MgZn26S27 (F-43m, cubic) by ML-r2SCAN+rVV10 shifted to the HSE06 gap => photon energy at which the direct absorption coefficient reaches 1 μm⁻¹ 3.4 eV
iridium triarsenide (Im-3, cubic), C replacing As (CAs) by ML-r2SCAN with HSE06 band edges (remark: further charges may be stable) => (0/-) CTL below the CBM 0.8 eV